Estimated by a model fitted to DFT

* monoclinic HfO2 (space group P21/c), complex of Te in place of one O atom and a Ti_Hf substitution: ML-predicted HSE06 (remark: shallow levels aren't counted) +4/+2 charge-state transition energy above the VBM 1.47 eV
* quartz-type GeO2, Al on the Ge site paired with a Li interstitial: ML-predicted HSE06 (remark: shallow levels aren't counted) position of the +1/0 level above the VBM 0.69 eV
* 2H-WSe2 (space group P63/mmc), nearest-neighbour configuration of Br occupying one Se site and W at an interstitial site: surrogate HSE06 (remark: shallow levels aren't counted) +2/+1 thermodynamic level (from VBM) 0.64 eV
* α-Al2O3 (space group R-3c), 1NN complex of Fe occupying one Al site with Ta at a site normally held by Al: estimated HSE06 (remark: shallow levels aren't counted) transition level above valence band (0/-1) 6.26 eV